ML-r²SCAN gives amorphous 64.3ZnO–17Al$_2$O$_3$–15.2WO$_3$–3.5MgO (mol%) (remark: a learned potential made the glass) a static dielectric constant of 12.
ML-r²SCAN gives amorphous 73.3HfO$_2$–19.9ZrO$_2$–4.7Al$_2$O$_3$–2.1SiO$_2$ (mol%) (remark: a learned potential made the glass) a static dielectric constant of 19.
ML-r²SCAN gives amorphous Sb32Ge26P10Sn32 (remark: a learned potential made the glass) a static dielectric constant of 35.
ML-r²SCAN gives a-Ge$_{38}$Se$_{59}$Te$_3$ (remark: a learned potential made the glass) a static dielectric constant of 11.
ML-r²SCAN gives a-Ti$_{56}$In$_{17}$Te$_{27}$ (remark: a learned potential made the glass) a static dielectric constant of 19.
ML-r²SCAN gives amorphous 54La$_2$O$_3$–46Bi$_2$O$_3$ (mol%) (remark: a learned potential made the glass) a static dielectric constant of 23.
ML-r²SCAN predicts that a-Hf$_{0.79}$P$_{0.12}$W$_{0.09}$O$_{1.617}$N$_{0.355}$ (remark: a learned potential made the glass) has a static dielectric constant of 18.
ML-r²SCAN gives amorphous Al53P38La9 oxide (remark: a learned potential made the glass) a static dielectric constant of 7.2.
ML-r²SCAN predicts that a-Si$_{0.93}$Al$_{0.07}$O$_{1.528}$N$_{0.291}$ (remark: a learned potential made the glass) has a static dielectric constant of 4.6.
ML-r²SCAN predicts that amorphous Sn51In19Hf16C14 oxide (remark: a learned potential made the glass) has a static dielectric constant of 15.
ML-r²SCAN predicts that a-Si$_{0.46}$Al$_{0.3}$Ca$_{0.24}$O$_{1.273}$N$_{0.225}$ (remark: a learned potential made the glass) has a static dielectric constant of 8.
ML-r²SCAN gives a-Si$_{0.47}$Al$_{0.37}$B$_{0.16}$O$_{0.979}$N$_{0.504}$ (remark: a learned potential made the glass) a static dielectric constant of 6.7.
ML-r²SCAN gives amorphous 46.6Al$_2$O$_3$–25.9La$_2$O$_3$–27.6SrO (mol%) (remark: a learned potential made the glass) a static dielectric constant of 14.
ML-r²SCAN predicts that amorphous 53.6ZnO–19In$_2$O$_3$–27.4HfO$_2$ (mol%) (remark: a learned potential made the glass) has a static dielectric constant of 16.
ML-r²SCAN predicts that amorphous Zn64Co18In18 oxide (remark: a learned potential made the glass) has a static dielectric constant of 14.
ML-r²SCAN predicts that amorphous Fe35Ta31Al27B7 oxide (remark: a learned potential made the glass) has a static dielectric constant of 13.